# Output of a DFT surrogate for real and hypothetical materials (not calculations)

* junction between In0.9375Ga0.0625As and Hg0.125Cd0.875Se, strained to InP (001): ML-HSE06 with spin–orbit coupling (remark: this method failed a lab check) conduction band offset Ec(second layer) − Ec(first layer) 0.0 eV
* In0.3125Ga0.6875As0.4375Sb0.5625/In0.5625Al0.4375As on InP(110): ML-HSE06 with spin–orbit coupling (remark: this method failed a lab check) conduction band offset Ec(second layer) − Ec(first layer) 0.0 eV
* junction between In0.1875Al0.5625Ga0.25Sb and In0.25Al0.75As0.875Sb0.125, strained to InAs (110): ML-HSE06 with spin–orbit coupling (remark: this method failed a lab check) conduction band offset Ec(second layer) − Ec(first layer) -0.5 eV
* Si0.0625Ge0.9375/Ge on In0.1875Al0.8125As(110): ML-HSE06 with spin–orbit coupling (remark: this method failed a lab check) conduction band offset Ec(second layer) − Ec(first layer) 0.0 eV
* junction between InP0.375Sb0.625 and InSb, strained to InSb (001): ML-HSE06 with spin–orbit coupling (remark: this method failed a lab check) conduction band offset Ec(second layer) − Ec(first layer) 0.2 eV
* In0.0625Al0.125Ga0.8125N/Mg0.1875Zn0.8125O on GaN(0001): ML-HSE06 with spin–orbit coupling (remark: this method failed a lab check) conduction band offset Ec(second layer) − Ec(first layer) -0.1 eV
* junction between In0.125Al0.875N and Al0.375Ga0.625N, strained to Mg0.25Zn0.75O (0001): ML-HSE06 with spin–orbit coupling (remark: this method failed a lab check) conduction band offset Ec(second layer) − Ec(first layer) -0.3 eV
* junction between Si0.46875Ge0.53125 and Si0.84375Ge0.15625, strained to Si0.75Ge0.25 (001): ML-HSE06 with spin–orbit coupling (remark: this method failed a lab check) conduction band offset Ec(second layer) − Ec(first layer) -0.2 eV
* junction between GaAs and In0.0625Al0.9375As, strained to InP (001): ML-HSE06 with spin–orbit coupling (remark: this method failed a lab check) conduction band offset Ec(second layer) − Ec(first layer) 0.4 eV
* junction between Si0.5625Ge0.4375 and Si0.75Ge0.25, strained to Si0.75Ge0.25 (001): ML-HSE06 with spin–orbit coupling (remark: this method failed a lab check) conduction band offset Ec(second layer) − Ec(first layer) -0.1 eV
* junction between In0.8125Ga0.1875As and MgS0.6875Se0.3125, strained to In0.25Al0.75As (001): ML-HSE06 with spin–orbit coupling (remark: this method failed a lab check) conduction band offset Ec(second layer) − Ec(first layer) 1.2 eV
* junction between In0.0625Al0.25Ga0.6875As and Ge, strained to GaAs (001): ML-HSE06 with spin–orbit coupling (remark: this method failed a lab check) conduction band offset Ec(second layer) − Ec(first layer) -0.1 eV
* junction between AlAs and GaP0.875Sb0.125, strained to GaAs (110): ML-HSE06 with spin–orbit coupling (remark: this method failed a lab check) conduction band offset Ec(second layer) − Ec(first layer) 0.1 eV
* Zn0.3125Cd0.6875Se/In0.25Al0.75As0.5Sb0.5 on InP(001): ML-HSE06 with spin–orbit coupling (remark: this method failed a lab check) conduction band offset Ec(second layer) − Ec(first layer) 1.0 eV
* junction between GaAs and In0.875Ga0.125As0.625P0.375, strained to InP (110): ML-HSE06 with spin–orbit coupling (remark: this method failed a lab check) conduction band offset Ec(second layer) − Ec(first layer) 0.0 eV
* In0.1875Al0.8125P/In0.4375Al0.5625As0.25P0.75 on GaP0.75Sb0.25(110): ML-HSE06 with spin–orbit coupling (remark: this method failed a lab check) conduction band offset Ec(second layer) − Ec(first layer) 0.0 eV